According to ML-r2SCAN+rVV10, tetragonal Bi₂O₂Se(103) with a cubic ScN(100) overlayer (remark: this method failed a lab check) has an ideal work of separation of 1.0 J m⁻².

According to ML-r2SCAN+rVV10, ferroelectric orthorhombic ZrO₂(110) with a trigonal SrMg₂As₂(10-11) overlayer (remark: this method failed a lab check) has an ideal work of separation of 1.2 J m⁻².

According to ML-r2SCAN+rVV10, orthorhombic InS(010) with a cubic ScB₁₂(111) overlayer, lattice match 4 (remark: this method failed a lab check) has an ideal work of separation of 2.3 J m⁻².

According to ML-r2SCAN+rVV10, P-3m1 Sm2O2Se(01-11) on P63/mmc BN(0001) (remark: this method failed a lab check) has an ideal work of separation of 0.4 J m⁻².

According to ML-r2SCAN+rVV10, Fm-3m Rb2SnCl6(111) on I4/mmm Y2BiO2(101) (remark: this method failed a lab check) has an ideal work of separation of 1.1 J m⁻².

At the ML-r2SCAN+rVV10 level, zircon-type ZrSiO₄(110) with a rhombohedral CuAlO₂(11-20) overlayer (remark: this method failed a lab check) shows an ideal work of separation of 1.1 J m⁻².

At the ML-r2SCAN+rVV10 level, rhombohedral CdCl₂(0001) with a cubic ScS(100) overlayer, lattice match 2 (remark: this method failed a lab check) shows an ideal work of separation of 0.4 J m⁻².

According to ML-r2SCAN+rVV10, I41/amd TiO2(101) on Pnma GeSe(100) (remark: this method failed a lab check) has an ideal work of separation of 0.3 J m⁻².

According to ML-r2SCAN+rVV10, marcasite-type CuSe₂(010) with an orthorhombic SiSe₂(010) overlayer (remark: this method failed a lab check) has an ideal work of separation of 0.2 J m⁻².

At the ML-r2SCAN+rVV10 level, tetragonal NaMgAs(001) with a cubic TiN(100) overlayer (remark: this method failed a lab check) shows an ideal work of separation of 0.5 J m⁻².

According to ML-r2SCAN+rVV10, Cmcm FeAl6(100) on P4/mbm Nb3B2(110) (remark: this method failed a lab check) has an ideal work of separation of 4.1 J m⁻².

According to ML-r2SCAN+rVV10, MAX-phase V₂GaC(0001) with a monoclinic HfS₃(001) overlayer (remark: this method failed a lab check) has an ideal work of separation of 3.3 J m⁻².

According to ML-r2SCAN+rVV10, Pm-3m SrTiO3(110) on Fm-3m NdSe(100) (remark: this method failed a lab check) has an ideal work of separation of 1.5 J m⁻².

According to ML-r2SCAN+rVV10, orthorhombic PdF₄(110) with a trigonal MgBr₂(0001) overlayer (remark: this method failed a lab check) has an ideal work of separation of 0.2 J m⁻².

At the ML-r2SCAN+rVV10 level, cubic Ge(100) with a monoclinic XeF₄(100) overlayer, lattice match 3 (remark: this method failed a lab check) shows an ideal work of separation of 3.4 J m⁻².

At the ML-r2SCAN+rVV10 level, tetragonal BaSrTi₂O₆(110) [perovskite (100)] with a cubic LaMg(100) overlayer (remark: this method failed a lab check) shows an ideal work of separation of 3.3 J m⁻².

At the ML-r2SCAN+rVV10 level, C2/m Ni3Sn4(100) on Cmc21 Cs2Se3(010) (remark: this method failed a lab check) shows an ideal work of separation of 1.0 J m⁻².

According to ML-r2SCAN+rVV10, Fm-3m TiN(100) on Fm-3m BaO(100) (remark: this method failed a lab check) has an ideal work of separation of 0.8 J m⁻².

At the ML-r2SCAN+rVV10 level, cubic ScSb(100) with a tetragonal CoSn₂(110) overlayer (remark: this method failed a lab check) shows an ideal work of separation of 1.1 J m⁻².

According to ML-r2SCAN+rVV10, I4/m Ga2Te5(100) on I41md NbAs(001) (remark: this method failed a lab check) has an ideal work of separation of 2.6 J m⁻².

According to ML-r2SCAN+rVV10, tetragonal MoSi₂(101) with a cubic HfN(100) overlayer (remark: this method failed a lab check) has an ideal work of separation of 2.6 J m⁻².

According to ML-r2SCAN+rVV10, rhombohedral Sb(0001) with a cubic HfN(100) overlayer (remark: this method failed a lab check) has an ideal work of separation of 1.2 J m⁻².

According to ML-r2SCAN+rVV10, P-3m1 MgCl2(0001) on Pm-3m BaSnO3(100) (remark: this method failed a lab check) has an ideal work of separation of 0.3 J m⁻².

According to ML-r2SCAN+rVV10, cubic CaS(100) with a cubic ZrB₁₂(110) overlayer (remark: this method failed a lab check) has an ideal work of separation of 1.1 J m⁻².